Estimates, from a fitted model

Columns: ML-estimated band gap [eV]; ML-estimated formation enthalpy [eV/atom]; ML-estimated highest phonon frequency [cm⁻¹]
Se0.9O0.1, 1.93 -0.07 528
Cs3NbO4, 4.85 -2.39 765
SrGd0.1Tb0.9AgTe3, 1.43 -1.36 156
In0.52Ga0.48Sb0.72As0.28, 0.37 -0.21 233
Mg0.93Cu0.07S, 3.87 -1.64 334
Ba2SeAu4O7, 2.18 -1.26 742
TlAlTe3, 0.97 -0.40 356
Al2SiSe, 1.80 -0.44 456
RbAsS4, 2.45 -0.55 474
Cr0.46Sb1.54Te2.19S0.81, 0.28 -0.24 245
Ru2Zr2S7, 0.74 -1.18 393
Na0.9K0.1BrO3, 5.72 -0.71 820
Ga(BrO3)3, 4.85 -0.33 890
PbS0.96O0.04, 0.47 -0.52 84.0
K2PAsO4, 3.84 -2.12 1036
SiAg5.76Li0.24SO8, 2.07 -1.15 1129